| Compound | Space group | Functional | Bulk modulus B [GPa] |
|---|---|---|---|
| MgY2O4 | Cmc2_1 | ML-r²SCAN | 144 |
| GaSi2 | Fm-3m | ML-r²SCAN | 80 |
| Ba2AgZn3 | Cm | ML-r²SCAN | 31.6 |
| AuB31O48 | Pm | ML-r²SCAN | 31.7 |